Calculated results with some random noise added

| Crystal | Space group | System | Method | Remark | Result |
|---|---|---|---|---|---|
| bixbyite yttrium oxide | - | yttrium vacancy next to a calcium substitutional on yttrium (VY–CaY) | approximate HSE06 hybrid DFT | the host may rearrange around Ca_Y–v_Y(0); the host may rearrange around Ca_Y–v_Y(-1) | (0/−) CTL above the VBM 1.32 eV |
| bixbyite scandium oxide | - | scandium vacancy next to a zirconium substitutional on scandium (VSc–ZrSc) | approximate HSE06 hybrid DFT | the host may rearrange around Zr_Sc–v_Sc(+2); the host may rearrange around Zr_Sc–v_Sc(+1) | (2+/+) CTL above the VBM 0.65 eV |
| m-zirconia | - | lanthanum substitutional on zirconium next to an aluminum substitutional on zirconium (LaZr–AlZr) | approximate HSE06 hybrid DFT | - | complex binding energy (> 0 is attractive) for E_F at midgap 0.6 eV |
| baddeleyite-type hafnium oxide | - | native oxygen interstitial next to a sulfur substitutional on oxygen (Oᵢ–S_O) | approximate HSE06 hybrid DFT | S_O–O_i(+4) has rearranged away from the named sites | complex binding energy (> 0 is attractive) for S_O⁴⁺ + Oᵢ⁰ → (S_O-Oᵢ)⁴⁺ 3.57 eV |
| ordered Hf₀.₅Zr₀.₅O₂ | Pc | hydrogen interstitial next to a lanthanum substitutional on zirconium (Hᵢ–La_Zr), modeled as an ordered alloy | approximate HSE06 hybrid DFT | - | complex binding energy (> 0 is attractive) for La_Zr⁻ + Hᵢ⁻ → (La_Zr-Hᵢ)²⁻ 0.38 eV |
| bixbyite indium oxide | Ia3̄ | fluorine interstitial (Fᵢ) | approximate HSE06 hybrid DFT | F_i(+1) can rearrange into a lower defect; F_i can rearrange into a lower defect | (+/0) CTL below the CBM 2.69 eV |
| hexagonal La2O3 | P-3m1 | Sr on La's site next to Sr on La's site | approximate HSE06 hybrid DFT | the host may rearrange around Sr_La–Sr_La(+1); a lower state of Sr_La–Sr_La(+1) may be missing; the host may rearrange around Sr_La(+1) | complex binding energy (> 0 is attractive) for Sr_La⁰ + Sr_La⁺ → (Sr_La-Sr_La)⁺ 1.18 eV |
| zircon-type ZrSiO₄ | I4₁/amd | migration of the indium interstitial, +3 charge state | approximate r2SCAN meta-GGA | - | migration barrier along [0 0 1] 0.08 eV |
| diamond cubic Si | Fd-3m | interstitial C next to interstitial F | approximate HSE06 hybrid DFT | at or just beyond a band edge in HSE06 | (2+/0) CTL above the VBM 0.02 eV |
| 3C-silicon carbide | F4̄3m | boron substitutional on silicon next to an aluminum substitutional on silicon (BSi–AlSi) | approximate HSE06 hybrid DFT | Al_Si(0) may not be converged | complex binding energy (> 0 is attractive) for Al_Si⁰ + B_Si⁰ → (Al_Si-B_Si)⁰ 0.28 eV |
| β-gallium oxide | C2/m | migration of the nickel interstitial, +2 charge state, unpaired electrons: 2 | approximate r2SCAN meta-GGA | - | migration barrier along [0 1 0] 0.37 eV |
| zinc-blende ZnSe | F4̄3m | diffusion of the Na_Zn-V_Zn complex, -3 charge state | approximate r2SCAN meta-GGA | The guest and the vacancy have formal charges of one sign, so they may repel, and be kept together only by the definition; In r2SCAN a form with the empty site further from the guest, or the host further rearranged, lies up to 0.2 eV below the lowest compact form; The r2SCAN search in 128 sites also met a path whose top is at only about 1.0 eV | E_m (3D) 1.46 eV |
| α-Al2O3 | R-3c | Ga on Al's site next to Ge on Al's site | approximate HSE06 hybrid DFT | some electrons of Ga_Al–Ge_Al(-3) may be the host's own; some electrons of Ga_Al(-2) may be the host's own | complex binding energy (> 0 is attractive) for Ga_Al²⁻ + Ge_Al⁻ → (Ga_Al-Ge_Al)³⁻ -0.52 eV |
| wurtzite aluminum nitride | - | zirconium substitutional on aluminum next to a beryllium substitutional on aluminum (ZrAl–BeAl) | approximate HSE06 hybrid DFT | at or just beyond a band edge in HSE06 | (−/2−) CTL above the VBM 6.14 eV |
| zinc-blende InP | F-43m | Sn on In's site next to interstitial H | approximate HSE06 hybrid DFT | - | complex binding energy (> 0 is attractive) for E_F at the VBM -0.31 eV |
| zinc-blende gallium arsenide | F4̄3m | oxygen substitutional on arsenic next to a copper substitutional on gallium (OAs–CuGa) | approximate HSE06 hybrid DFT | - | (0/−) CTL above the VBM -0.13 eV |